Within ML-r2SCAN+rVV10, CsNaS (space group P4/nmm) is found to have an electron effective mass of 0.3 m_0.
Fe3ScO6 (space group R-3c) was studied in ML-r2SCAN+U, where its electron effective mass equals 7 m_0.